Learned estimates of DFT results for real and hypothetical materials (not first-principles results)

We ran ML-r2SCAN meta-GGA on rhombohedral F₆KP (R3̄) and found that its ΔE(VB1–VB2) is 0.000 eV.